Values estimated by a neural network for possibly hypothetical materials.

formula & space group & method & modulus of rigidity (G) [GPa] \\
\hline
LaPdIrGe2 & I-4m2, no. 119 & ML-DFT (r2SCAN) & 50 \\
Na2InCrSe4 & P2/m & ML-DFT (r2SCAN) & 30.0 \\